# Surrogate-model predictions for possibly hypothetical materials

When Hf-Al-Zr-O glass (cation ratio Hf:Al:Zr = 41:31:28) is calculated with ML-r2SCAN with HSE06's shift (remark: a learned potential made the glass; this method failed a lab check), the estimated Tauc gap energy ET is 5.4 eV. When triclinic Ge5O9 (space group #2) is calculated with ML-HSE06, the estimated bandgap is 3.4 eV. We ran ML-r2SCAN+U on Mg3Ti4CdF24 (space group P21212) and found that its bulk modulus B is 45 GPa. We ran ML-GW (G₀W₀@r2SCAN) on C15H13ClN2O2 (space group P-1) and found that its estimated bandgap is 4.7 eV. We ran ML-r²SCAN on hexagonal AgGa4InThSr5 (space group #194) (remark: without LO-TO splitting) and found that its highest-frequency Γ mode without LO–TO splitting is 191 cm-1. We ran ML-r²SCAN on monoclinic SnPb2CaCl8 (space group #10) and found that its electronic contribution to the dielectric constant from r2SCAN is 3.8. We ran an ML model of a dielectric-dependent hybrid+SOC on a β-In0.25Al0.75GaO3/β-Al1.25In0.5Ga0.25O3 heterostructure, pseudomorphic on β-Ga2O3(010) (remark: this method failed a lab check) and found that its conduction-band offset (β-Al1.25In0.5Ga0.25O3 minus β-Al0.75In0.25GaO3) is -0.1 eV. When monoclinic OsAl8Si7S28 (space group #8) is calculated with ML-r2SCAN0, the formation energy is -1.0 eV atom⁻¹. When triclinic RuVLaO6 (space group #2) is calculated with ML-r2SCAN+U, the hole effective mass is 7 m₀. We ran ML-r2SCAN+rVV10 on the (0001) surface plane of rhombohedral AsTe3 (space group #166) and found that its surface energy is 0.3 J/m^2. We ran ML-r²SCAN on trigonal Hf4PN3 (space group #164) and found that its bulk modulus B is 239 GPa. We ran ML-r²SCAN on the BePd/Ge(110) interface and found that its γ_int is 0.8 J/m^2. We ran ML-HSE06 on tetragonal WAg2Te4 (space group #121) and found that its ε∞ is 9. We ran an ML model of the study of adsorption in HSE06 (starting from r2SCAN's structures) on the (110) surface plane of cubic ZnSe (space group #216) and found that its E_ads(S) from HSE06 is 1.0 eV. We ran ML-r2SCAN+rVV10 with HSE06 band edges on orthorhombic AlGaN2(010) [wurtzite (10-10)]/tetragonal SnO2(101) and found that its valence-band offset (AlGaN2 minus SnO2) is 1.0 eV. We ran ML-r²SCAN on triclinic RuMgB2 (space group #2) and found that its shear modulus G is 100 GPa. When trigonal V5Al10Te12 (space group #164) is calculated with ML-r²SCAN, the estimated bandgap is 0.0 eV. When the V_{Se} defect in orthorhombic ScLa3Se6 (space group #36) is calculated with ML-HSE06 (remark: further charges may be stable), the ε(+/0) − Ev is 2.4 eV. When orthorhombic AgKSe (space group #62) (evaluated at temperature T = 300 K) is calculated with ML-r2SCAN+rVV10, the κ_lat without phonon-isotope scattering is 0.7 W/(m K). We ran ML-r²SCAN on the (0001) surface of LaMgAg2Al2 (space group P-3m1) and found that its workfunction is 2.8 eV. We ran ML-r2SCAN+D4 on monoclinic AlCuAs2S6 (space group #14) and found that its shear modulus G is 17 GPa. We ran ML-r2SCAN+rVV10 on the neutral V_{N} defect in monoclinic Zn2Si2N3P (space group #5) (nitrogen chemical potential at its upper limit) and found that its defect formation enthalpy ΔHf is 4.7 eV. When Ge-Al-O glass (cation ratio Ge:Al = 67:33) is calculated with ML-r2SCAN+rVV10 (remark: a learned potential made the glass), the mass per unit volume is 3.7 g/cc. When tetragonal CaBa7Ge16N16 (space group #115) is calculated with ML-r²SCAN, the formation energy is -0.5 eV atom⁻¹. When NiSiF6 (space group R-3) is calculated with ML-r2SCAN+U and HSE06, the static dielectric constant κ is 4.5. When a crystalline Nb3TiC4/Al2O3 stack, interfacial oxygen 7 nm⁻² is calculated with ML-r²SCAN (remark: a learned potential made the glass), the work per unit area to separate the interface without relaxation is 1.8 J/m^2. When the Na_{Sr} defect in trigonal Mg2SrAs2 (space group #164) is calculated with ML-HSE06 (remark: further charges may be stable), the ε(0/−) − Ev is 0.0 eV. When tetragonal Zr2Ba2RbN4F (space group #139) is calculated with ML-HSE06, the ε∞ is 5.3. When a Bi0.5La0.5AlO3/CaSnO3 heterostructure, pseudomorphic on Ba0.5Pb0.5TiO3(001) is calculated with an ML model of a dielectric-dependent hybrid+SOC (remark: this method failed a lab check), the conduction-band offset (CaSnO3 minus La0.5Bi0.5AlO3) is -0.2 eV. When rhombohedral LiPO3NH3 (space group #146) is calculated with ML-r²SCAN, the hole effective mass is 15 m₀. When Ge3Sb glass is calculated with ML-r2SCAN+D3 (remark: a learned potential made the glass), the formation energy is -0.1 eV atom⁻¹. We ran ML-r2SCAN+rVV10 with HSE06 band edges on R-3m B(10-11) on Fm-3m BaSe(100) and found that its valence-band offset (B minus BaSe) is 1.8 eV.